Cu2WO4 in P-1, C on O's site | ML-r2SCAN with HSE06 band edges (remark: further charges may be stable) | transition level below conduction band (0/-1) 1.53 eV
trigonal BiHfSbO6 in P-31c, Sb vacancy (V_Sb) | ML-HSE06 hybrid DFT (remark: further charges may be stable) | transition level below conduction band (0/-1) 2.96 eV
Sc4C3 in I-43d, Al on C's site | ML-HSE06 hybrid DFT (remark: further charges may be stable) | transition level below conduction band (0/-1) 0.83 eV
C15H15NO3S in P1, H on O's site | ML-DD-RSH-CAM (remark: further charges may be stable) | transition level below conduction band (0/-1) 1.36 eV
monoclinic Zn3SeS2 in Cc, N on the Se site (N_Se) | ML-r2SCAN with HSE06 band edges (remark: further charges may be stable) | transition level below conduction band (0/-1) 2.83 eV
tetragonal In2SiSe in I-42d, antisite Si on the Se sublattice (Si_Se) | ML-r2SCAN with HSE06 band edges (remark: further charges may be stable) | transition level below conduction band (0/-1) 0.76 eV
triclinic ZnGa3ON3 in P1, Ta on the N site (Ta_N) | ML-DD-RSH-CAM (remark: further charges may be stable) | transition level below conduction band (0/-1) 0.30 eV
tetragonal Al2SiS in I-42d, antisite Si on the S sublattice (Si_S) | ML-r2SCAN with HSE06 band edges (remark: further charges may be stable) | transition level below conduction band (0/-1) 1.20 eV
trigonal Dy2O2S in P-3m1, H on the O site (H_O) | ML-HSE06 hybrid DFT (remark: further charges may be stable; 4f levels left out) | transition level below conduction band (0/-1) 1.36 eV
monoclinic Dy2OS2 in P21/c, Mg on the Dy site (Mg_Dy) | ML-HSE06 hybrid DFT (remark: further charges may be stable; 4f levels left out) | transition level below conduction band (0/-1) 3.22 eV
tetragonal Cd3BeTe4 in I-42m, Zr on the Cd site (Zr_Cd) | ML-HSE06 hybrid DFT (remark: further charges may be stable) | transition level below conduction band (0/-1) 0.01 eV
trirutile ZnSb2O6, N on the O site (N_O) | ML-r2SCAN with HSE06 band edges (remark: further charges may be stable) | transition level below conduction band (0/-1) 0.36 eV